amorphous Si26Al40Te34 was studied in ML-DFT (r2SCAN) (remark: a learned potential made the glass), where its static dielectric constant equals 13.7.
amorphous 79.5ZnO·13.9Y2O3·6.6Ga2O3 was studied in ML-DFT (r2SCAN) (remark: a learned potential made the glass), where its static dielectric constant equals 14.2.
Within ML-DFT (r2SCAN), a-HfO1.263N0.491 (remark: a learned potential made the glass) is found to have a static dielectric constant of 22.9.
Within ML-DFT (r2SCAN), a-Ge27Sb10Te63 (remark: a learned potential made the glass) is found to have a static dielectric constant of 34.1.
Within ML-DFT (r2SCAN), amorphous Si62P27B11 oxide (remark: a learned potential made the glass) is found to have a static dielectric constant of 4.05.
Within ML-DFT (r2SCAN), amorphous Zn83Ge17 oxide (remark: a learned potential made the glass) is found to have a static dielectric constant of 11.7.
a-GeO0.8N0.8 was studied in ML-DFT (r2SCAN) (remark: a learned potential made the glass), where its static dielectric constant equals 9.7.
Within ML-DFT (r2SCAN), amorphous Li71Co29 alloy (mass density 2.301 g cm⁻³) (remark: a learned potential made the glass) is found to have a static dielectric constant of 13.0.
Within ML-DFT (r2SCAN), amorphous Fe oxynitride with 43% N (remark: a learned potential made the glass) is found to have a static dielectric constant of 17.0.
Within ML-DFT (r2SCAN), a-Al0.81B0.11Ca0.08O1.332N0.085 (remark: a learned potential made the glass) is found to have a static dielectric constant of 8.4.
Within ML-DFT (r2SCAN), amorphous 47.3B2O3·31.2La2O3·21.4SrO (remark: a learned potential made the glass) is found to have a static dielectric constant of 12.9.
Within ML-DFT (r2SCAN), a-Ge12Sb23Se65 (remark: a learned potential made the glass) is found to have a static dielectric constant of 16.2.